1. GaAs0.375Sb0.625/Ge0.9375Sn0.0625 heterojunction, pseudomorphic on GaAs(110): ML-HSE06 with spin–orbit coupling (remark: this method failed a lab check) conduction band offset of Ge0.9375Sn0.0625 with respect to GaAs0.375Sb0.625 -0.10 eV
2. Si0.09375Ge0.90625/In0.25Al0.1875Ga0.5625As heterojunction, pseudomorphic on GaAs(110): ML-HSE06 with spin–orbit coupling (remark: this method failed a lab check) conduction band offset of In0.25Al0.1875Ga0.5625As with respect to Si0.09375Ge0.90625 0.04 eV
3. InAs/In0.5Ga0.5As heterojunction, pseudomorphic on AlSb(110): ML-HSE06 with spin–orbit coupling (remark: this method failed a lab check) conduction band offset of In0.5Ga0.5As with respect to InAs -0.09 eV
4. In0.625Al0.1875Ga0.1875As/AlSb heterojunction, pseudomorphic on InP(001): ML-HSE06 with spin–orbit coupling (remark: this method failed a lab check) conduction band offset of AlSb with respect to In0.625Al0.1875Ga0.1875As 0.74 eV
5. In0.5Ga0.5Sb/InAs0.75Sb0.25 on Al0.8125Ga0.1875Sb(001): ML-HSE06 with spin–orbit coupling (remark: this method failed a lab check) conduction band offset of InAs0.75Sb0.25 with respect to In0.5Ga0.5Sb -0.71 eV
6. GaAs0.625Sb0.375/In0.25Al0.75As0.5625Sb0.4375 heterojunction, pseudomorphic on InP(001): ML-HSE06 with spin–orbit coupling (remark: this method failed a lab check) conduction band offset of In0.25Al0.75As0.5625Sb0.4375 with respect to GaAs0.625Sb0.375 0.59 eV
7. GaP0.5Sb0.5/In0.5625Ga0.4375As0.75P0.25 on InP(110): ML-HSE06 with spin–orbit coupling (remark: this method failed a lab check) conduction band offset of In0.5625Ga0.4375As0.75P0.25 with respect to GaP0.5Sb0.5 -0.53 eV
8. In0.375Al0.5Ga0.125Sb/InAs0.25P0.75 on AlSb(001): ML-HSE06 with spin–orbit coupling (remark: this method failed a lab check) conduction band offset of InAs0.25P0.75 with respect to In0.375Al0.5Ga0.125Sb -0.98 eV
9. In0.4375Ga0.5625As/In0.875Ga0.125As0.3125P0.6875 heterojunction, pseudomorphic on InP(001): ML-HSE06 with spin–orbit coupling (remark: this method failed a lab check) conduction band offset of In0.875Ga0.125As0.3125P0.6875 with respect to In0.4375Ga0.5625As 0.16 eV
10. In0.8125Al0.1875As0.875Sb0.125/MgSe heterojunction, pseudomorphic on GaSb(001): ML-HSE06 with spin–orbit coupling (remark: this method failed a lab check) conduction band offset of MgSe with respect to In0.8125Al0.1875As0.875Sb0.125 1.04 eV
11. GaAs/In0.125Al0.875As0.0625Sb0.9375 heterojunction, pseudomorphic on InP(001): ML-HSE06 with spin–orbit coupling (remark: this method failed a lab check) conduction band offset of In0.125Al0.875As0.0625Sb0.9375 with respect to GaAs 0.63 eV
12. AlAs0.1875P0.8125/In0.25Al0.75As0.75P0.25 on GaAs(001): ML-HSE06 with spin–orbit coupling (remark: this method failed a lab check) conduction band offset of In0.25Al0.75As0.75P0.25 with respect to AlAs0.1875P0.8125 0.41 eV
13. Zn0.4375Cd0.5625S/MgS0.8125Te0.1875 heterojunction, pseudomorphic on In0.6875Al0.3125P(001): ML-HSE06 with spin–orbit coupling (remark: this method failed a lab check) conduction band offset of MgS0.8125Te0.1875 with respect to Zn0.4375Cd0.5625S 1.03 eV
14. Al0.5Ga0.5As0.25Sb0.75/InP heterojunction, pseudomorphic on CdTe(001): ML-HSE06 with spin–orbit coupling (remark: this method failed a lab check) conduction band offset of InP with respect to Al0.5Ga0.5As0.25Sb0.75 -0.58 eV
15. Al0.1875Ga0.8125As0.6875P0.3125/Al0.25Ga0.75As0.875Sb0.125 on AlAs0.5P0.5(110): ML-HSE06 with spin–orbit coupling (remark: this method failed a lab check) conduction band offset of Al0.25Ga0.75As0.875Sb0.125 with respect to Al0.1875Ga0.8125As0.6875P0.3125 -0.19 eV
16. In0.1875Ga0.8125As0.6875Sb0.3125/In0.75Al0.25As heterojunction, pseudomorphic on InP(001): ML-HSE06 with spin–orbit coupling (remark: this method failed a lab check) conduction band offset of In0.75Al0.25As with respect to In0.1875Ga0.8125As0.6875Sb0.3125 -0.06 eV
17. In0.375Al0.25Ga0.375As0.5Sb0.5/AlAs0.3125Sb0.6875 on Cd0.625Mg0.375S(110): ML-HSE06 with spin–orbit coupling (remark: this method failed a lab check) conduction band offset of AlAs0.3125Sb0.6875 with respect to In0.375Al0.25Ga0.375As0.5Sb0.5 0.05 eV
18. CdSe0.8125Te0.1875/In0.25Al0.5625Ga0.1875As0.625Sb0.375 heterojunction, pseudomorphic on InP(001): ML-HSE06 with spin–orbit coupling (remark: this method failed a lab check) conduction band offset of In0.25Al0.5625Ga0.1875As0.625Sb0.375 with respect to CdSe0.8125Te0.1875 0.86 eV
19. Zn0.8125Cd0.1875S/Zn0.8125Cd0.1875S0.75Se0.25 heterojunction, pseudomorphic on Si0.03125Ge0.96875(110): ML-HSE06 with spin–orbit coupling (remark: this method failed a lab check) conduction band offset of Zn0.8125Cd0.1875S0.75Se0.25 with respect to Zn0.8125Cd0.1875S 0.00 eV
20. Al0.25Ga0.75P/Al0.1875Ga0.8125As on GaAs(001): ML-HSE06 with spin–orbit coupling (remark: this method failed a lab check) conduction band offset of Al0.1875Ga0.8125As with respect to Al0.25Ga0.75P 0.16 eV
21. In0.375Ga0.625As0.8125P0.1875/GaAs0.8125Sb0.1875 on GaAs(001): ML-HSE06 with spin–orbit coupling (remark: this method failed a lab check) conduction band offset of GaAs0.8125Sb0.1875 with respect to In0.375Ga0.625As0.8125P0.1875 0.21 eV
22. Al0.125Ga0.875As/AlAs0.5P0.5 on GaSb(001): ML-HSE06 with spin–orbit coupling (remark: this method failed a lab check) conduction band offset of AlAs0.5P0.5 with respect to Al0.125Ga0.875As 0.25 eV
23. In0.25Al0.75As0.4375P0.5625/In0.875Ga0.125P heterojunction, pseudomorphic on In0.375Al0.625As(001): ML-HSE06 with spin–orbit coupling (remark: this method failed a lab check) conduction band offset of In0.875Ga0.125P with respect to In0.25Al0.75As0.4375P0.5625 -0.24 eV
24. Zn0.4375Mg0.5625S/GaAs0.6875Sb0.3125 heterojunction, pseudomorphic on Zn0.4375Mg0.5625S(110): ML-HSE06 with spin–orbit coupling (remark: this method failed a lab check) conduction band offset of GaAs0.6875Sb0.3125 with respect to Zn0.4375Mg0.5625S -0.38 eV
25. In0.8125Ga0.1875P/In0.0625Ga0.9375Sb heterojunction, pseudomorphic on InAs0.5625P0.4375(110): ML-HSE06 with spin–orbit coupling (remark: this method failed a lab check) conduction band offset of In0.0625Ga0.9375Sb with respect to In0.8125Ga0.1875P 0.62 eV
26. AlAs/Si0.25Ge0.75 heterojunction, pseudomorphic on ZnSe(001): ML-HSE06 with spin–orbit coupling (remark: this method failed a lab check) conduction band offset of Si0.25Ge0.75 with respect to AlAs 0.04 eV
27. Si0.5625Ge0.4375/Ge heterojunction, pseudomorphic on Si0.8125Ge0.1875(001): ML-HSE06 with spin–orbit coupling (remark: this method failed a lab check) conduction band offset of Ge with respect to Si0.5625Ge0.4375 0.24 eV
28. In0.25Ga0.75As0.75Sb0.25/In0.5Al0.3125Ga0.1875As0.125P0.875 on GaAs(001): ML-HSE06 with spin–orbit coupling (remark: this method failed a lab check) conduction band offset of In0.5Al0.3125Ga0.1875As0.125P0.875 with respect to In0.25Ga0.75As0.75Sb0.25 0.44 eV
29. In0.9375Ga0.0625As0.9375Sb0.0625/InP heterojunction, pseudomorphic on ZnTe(110): ML-HSE06 with spin–orbit coupling (remark: this method failed a lab check) conduction band offset of InP with respect to In0.9375Ga0.0625As0.9375Sb0.0625 0.29 eV
30. In0.125Al0.75Ga0.125Sb/AlSb on Al0.5625Ga0.4375Sb(110): ML-HSE06 with spin–orbit coupling (remark: this method failed a lab check) conduction band offset of AlSb with respect to In0.125Al0.75Ga0.125Sb 0.04 eV
31. AlP/Al0.3125Ga0.6875As heterojunction, pseudomorphic on GaSb(001): ML-HSE06 with spin–orbit coupling (remark: this method failed a lab check) conduction band offset of Al0.3125Ga0.6875As with respect to AlP 0.09 eV
32. In0.9375Ga0.0625As/In0.4375Ga0.5625As0.75P0.25 heterojunction, pseudomorphic on InP(001): ML-HSE06 with spin–orbit coupling (remark: this method failed a lab check) conduction band offset of In0.4375Ga0.5625As0.75P0.25 with respect to In0.9375Ga0.0625As 0.31 eV